Neural-network predictions (not first-principles results).

| Formula | Functional | Remark | Dens. [g cm⁻³] |
|---|---|---|---|
| melt-quenched amorphous Si30.3Al2Te1.3O66.3 | ML-r2SCAN+rVV10 | a learned potential made the glass | 2.37 |
| amorphous As19Ge12Se52Te17 | ML-r2SCAN+rVV10 | a learned potential made the glass | 4.56 |
| melt-quenched amorphous GeSbSe (atomic ratio Ge:Sb:Se = 9:7:84) | ML-r2SCAN+rVV10 | a learned potential made the glass | 4.38 |
| melt-quenched amorphous Zr21.4Sn10.5Zn2O66 | ML-r2SCAN+rVV10 | a learned potential made the glass | 5.82 |
| melt-quenched amorphous GeSbSe (atomic ratio Ge:Sb:Se = 19:45:36) | ML-r2SCAN+rVV10 | a learned potential made the glass | 5.41 |
| melt-quenched amorphous GaGeSeS (atomic ratio Ga:Ge:Se:S = 10:49:20:21) | ML-r2SCAN+rVV10 | a learned potential made the glass | 4.48 |
| amorphous Al8Ge8Te60Se24 | ML-r2SCAN+rVV10 | a learned potential made the glass | 5.13 |
| melt-quenched amorphous Ta21.6Al6.4Nb2.4O69.6 | ML-r2SCAN+rVV10 | a learned potential made the glass | 6.57 |
| melt-quenched amorphous Si20.8Bi15.1O64.2 | ML-r2SCAN+rVV10 | a learned potential made the glass | 5.29 |
| a-CrMg (atomic ratio Cr:Mg = 83:17) | ML-r²SCAN | a learned potential made the glass | 5.37 |
| melt-quenched amorphous GaTeSe (atomic ratio Ga:Te:Se = 29:55:16) | ML-r2SCAN+rVV10 | a learned potential made the glass | 5.26 |
| melt-quenched amorphous B21.2Si11Zn4.7Ca2.4O60.8 | ML-r2SCAN+rVV10 | a learned potential made the glass | 2.42 |
| melt-quenched amorphous Hf18.9Al13.9Si2.9O64.3 | ML-r2SCAN+rVV10 | a learned potential made the glass | 6.89 |
| melt-quenched amorphous AsTeS (atomic ratio As:Te:S = 12:62:26) | ML-r2SCAN+rVV10 | a learned potential made the glass | 4.93 |
| amorphous La85Y15 oxide | ML-r2SCAN+rVV10 | a learned potential made the glass | 6.04 |
| melt-quenched amorphous Hf25.7Lu15.1O29.6N29.6 | ML-r2SCAN+rVV10 | a learned potential made the glass | 9.92 |